Estimates, from a fitted model

# ML-estimated average volume per atom [Å³]
RbH4SeNO4: 12.84
Au2Mg: 17.25
Tl9Fe4Bi9: 26.8
SmSnS2ClO6: 16.63
TbCa2IrO6: 12.69
Os3Al9Se2O9: 12.54
GeS0.49O0.51: 18.90
CsBaP2S7: 27.4